Estimates for ideal, clean interfaces

## Fm-3m NaI(100) on I41/a SrAu2O4(112)
surrogate r2SCAN+rVV10 results
work of separation (WoS): 0.48 J m⁻²

## fcc Th(100) on top of cubic LiZn(100)
surrogate r2SCAN+rVV10 results
work of separation (WoS): 1.81 J m⁻²

## C15 MgCu2(110) on top of hcp Os(0001)
surrogate r2SCAN+rVV10 results
work of separation (WoS): 3.91 J m⁻²

## bcc Na(100) on top of cubic MgSe(100)
surrogate r2SCAN+rVV10 results
remark: this method failed a lab check: work of separation
work of separation (WoS): 0.47 J m⁻²

## Pm-3m CoGa(111) on Pm-3m FeNi3(110)
surrogate r2SCAN+rVV10 results
work of separation (WoS): 4.74 J m⁻²

## cubic Ge(110) on top of 1:2 ordered perovskite Ba3MgNb2O9(11-20)
surrogate r2SCAN+rVV10 results
work of separation (WoS): 1.08 J m⁻²

## Fd-3m LuRh2(100) on Immm Nb3B4(001)
surrogate r2SCAN+rVV10 results
work of separation (WoS): 4.72 J m⁻²

## cubic ScPd3(110) on top of hexagonal Nb3S4(10-10)
surrogate r2SCAN+rVV10 results
work of separation (WoS): 2.03 J m⁻²

## orthorhombic HfSi(210) on top of orthorhombic Co2Si(100)
surrogate r2SCAN+rVV10 results
work of separation (WoS): 4.12 J m⁻²

## Fm-3m Co2MnGa(110) on P6/mmm YbSi2(10-11)
surrogate r2SCAN+rVV10 results
work of separation (WoS): 2.97 J m⁻²

## orthorhombic SrSnO3(001) on top of orthorhombic BaZnF4(010)
surrogate r2SCAN+rVV10 results
work of separation (WoS): 1.04 J m⁻²

## hexagonal Ti2GaC(0001) on top of cubic Nb3Sn(110)
surrogate r2SCAN+rVV10 results
work of separation (WoS): 3.94 J m⁻²

## I4/mmm NbGa3(112) on P63/mmc NiSb(10-10)
surrogate r2SCAN+rVV10 results
work of separation (WoS): 1.56 J m⁻²

## rhombohedral LiPb(11-20) on top of tetragonal MoO2(101)
surrogate r2SCAN+rVV10 results
work of separation (WoS): 1.87 J m⁻²

## tetragonal AlInAs2(001) [zincblende (100)] on top of cubic IrP3(100)
surrogate r2SCAN+rVV10 results
work of separation (WoS): 1.18 J m⁻²

## hexagonal Cd(10-10) on top of cubic ScS(100)
surrogate r2SCAN+rVV10 results
work of separation (WoS): 0.81 J m⁻²

## TiSi2(111) (Fddd) on top of tetragonal AgAlSe2(101)
surrogate r2SCAN+rVV10 results
remark: this method failed a lab check: work of separation
work of separation (WoS): 1 J m⁻²

## tetragonal Th2N2Te(103) on top of half-Heusler DyNiSb(110)
surrogate r2SCAN+rVV10 results
work of separation (WoS): 1.22 J m⁻²

## I4/mmm In(001) on P21/m NbSe3(001)
surrogate r2SCAN+rVV10 results
work of separation (WoS): 0.63 J m⁻²

## cubic C(100) on top of tetragonal XeIF7(001)
surrogate r2SCAN+rVV10 results
work of separation (WoS): 0.91 J m⁻²

## trigonal Ti6O(10-10) on top of tetragonal W5Si3(100)
surrogate r2SCAN+rVV10 results
work of separation (WoS): 5.23 J m⁻²

## AuCu3-type TmIn3(111) on top of trigonal La2O2S(0001)
surrogate r2SCAN+rVV10 results
remark: this method failed a lab check: work of separation
work of separation (WoS): 0.9 J m⁻²

## Fm-3m NaF(100) on I4/mmm Ba2HfS4(001)
surrogate r2SCAN+rVV10 results
work of separation (WoS): 0.41 J m⁻²

## cubic LaSe(100) on top of hexagonal BaAgP(10-10)
surrogate r2SCAN+rVV10 results
remark: this method failed a lab check: work of separation
work of separation (WoS): 0.85 J m⁻²